Machine-learning estimates, not calculations

compound	symmetry	case	theory	remark	result
β-Si3N4	-	Fe on Si's site next to interstitial H	ML-estimated HSE06	shallow levels aren't counted	transition level above valence band (+1/0) 0.3 eV
silicon	-	Pd on the Si site next to the Si vacancy	ML-HSE06	-	complex binding energy, Pd_Si(0) + v_Si(-1) → Pd_Si–v_Si(-1) 3.07 eV
C	Fd-3m	Be-on-C substitution immediately neighbouring an extra F atom between lattice sites	ML-HSE06	shallow levels aren't counted	distance of the 0/-1 level below the conduction band 4.37 eV
monoclinic HfO2	-	Cu_i-Cu_i pair	ML-estimated HSE06	shallow levels aren't counted	thermodynamic +4/+3 level above the valence band 1.85 eV
InP	F-43m	interstitial ruthenium diffusion, zinc-blende, charge +1	ML-predicted HSE06	-	kinetic barrier to long-range diffusion 0.87 eV
4H-SiC	-	Bi_C-Ti_Si pair	ML-HSE06	-	reaction energy gain for Bi_C(+1) + Ti_Si(0) → Bi_C–Ti_Si(+1) 0.75 eV
anatase TiO2	-	Fe_Ti substitution paired with a H interstitial	surrogate HSE06	-	binding energy (positive if they attract) (Fe_Ti(+1) + H_i(+1) → Fe_Ti–H_i(+2)) -0.01 eV
wurtzite BeO	-	nearest-neighbour pair of the B_Be substitutional defect and Mg at a site normally held by Be	estimated HSE06	-	energy released by the reaction B_Be(-1) + Mg_Be(0) → B_Be–Mg_Be(-1) 0.75 eV
β-Ga2O3	-	one Mo atom in place of a host Ga atom next to an extra Be atom between lattice sites	surrogate HSE06	shallow levels aren't counted	(+3/+2) level measured from the valence band maximum 2.32 eV
Y2O3	-	-3 state of substitutional Zn on the Y sublattice diffusing with a Y vacancy, bixbyite	surrogate r2SCAN	-	migration enthalpy 2.34 eV
monoclinic ZrO2	-	1NN complex of Sc on the Zr sublattice with Si substituting for O	ML-predicted HSE06	-	binding energy (attraction positive) for Sc_Zr(-1) + Si_O(-1) → Sc_Zr–Si_O(-2) 0.01 eV
zinc-blende GaP	-	vacancy-assisted Ni on Ga sites (with V_Ga) carrying total charge -2	ML-predicted r2SCAN	-	migration energy 2.13 eV
rock-salt MgO	-	interstitial Y atoms with charge +1	estimated r2SCAN	-	migration barrier 1.35 eV
α-Al2O3	-	hafnium on the aluminum site paired with iodine at an oxygen site	ML-HSE06	-	neutral binding energy 1.95 eV
zinc-blende SiGe	-	F on the Si sublattice as a nearest neighbour of substitutional B on the Si site, an ordered alloy	surrogate HSE06	-	neutral binding energy 1.11 eV
YF3	-	Se_F-V_F pair [+2], orthorhombic	estimated HSE06	-	kinetic barrier to long-range diffusion 1.75 eV